| Formula | Space group | Case | Theory | Remark | Result |
|---|---|---|---|---|---|
| GaAlZrO5 | No. 38 | - | ML-r2SCAN meta-GGA | - | static dielectric constant 13.3 |
| ML WSi2N4 contacted by CuZn (110) | - | - | ML-r²SCAN+rVV10 with HSE06 band edges | this method failed a lab check | electron barrier 1.49 eV |
| ZrGeF6 | Cmme | (110) surface, from the bulk band edges | ML-r2SCAN meta-GGA | - | ionization potential 8.06 eV |
| Ba2CaIrO6 | No. 5 | - | ML-r²SCAN and HSE06 | - | electronic permittivity 4.87 |
| Fm-3m Al(100) on F-43m GaP(110) | - | - | ML-r²SCAN+rVV10 with HSE06 band edges | this method failed a lab check | electron barrier 1.14 eV |
| amorphous Si60Mg21B11Y8 oxide | - | - | ML-r²SCAN+rVV10 | a learned potential made the glass | Young's modulus 74 GPa |
| bilayer Gd2PI2 | - | - | ML-r²SCAN+rVV10 | this method failed a lab check | work of separation 0.234 J/m² |
| a-In2O3-WO3-GeO2-Ga2O3 (molar ratio 56.1:21.1:16.3:6.5) | - | - | ML-r²SCAN+rVV10 | a learned potential made the glass | Young's modulus 94 GPa |
| amorphous Al36Si26Na23La15 oxide | - | - | ML-r2SCAN meta-GGA | a learned potential made the glass | static dielectric constant 9.0 |
| F-43m BN(100) on Fm-3m CaSe(100) | - | - | ML-r²SCAN+rVV10 | this method failed a lab check | work of separation 0.78 J/m² |
| Sr5Si2As6 | No. 6 | (3 1 0) facet | ML-r²SCAN+rVV10 | - | surface energy 0.73 J/m2 |
| cubic RbI (100)/rhombohedral RbLaO2 (10-14) interface | - | - | ML-r²SCAN+rVV10 with HSE06 band edges | - | valence offset (film less substrate) -0.93 eV |